ML-HSE06 gives HgGe2Si2O7 [P-1] a static dielectric constant κ of 6.3.
ML-r2SCAN+U, with HSE06's ε∞ gives triclinic BiLuO3 [P-1, no. 2] a static dielectric constant κ of 23.
ML-r2SCAN predicts that rhombohedral Na6Pb3P4Se16 [R3m, no. 160] has a static dielectric constant κ of 16.
ML-r2SCAN and r2SCAN+rVV10 gives monoclinic ordered CsInTe0.5S1.5 [C2, no. 5] a static dielectric constant κ of 9.
ML-r2SCAN and r2SCAN+rVV10 gives W3SnO8 [P-6m2] a static dielectric constant κ of 21.
ML-r2SCAN and r2SCAN+rVV10 gives BiAl2TlS6 [P21/m] a static dielectric constant κ of 23.
ML-r2SCAN+U predicts that orthorhombic Cu2MoO5 [Cmce, no. 64] has a static dielectric constant κ of 9.
ML-r2SCAN predicts that monoclinic ordered Na1.5Li0.5Sr2GaP3O12 [C2, no. 5] has a static dielectric constant κ of 9.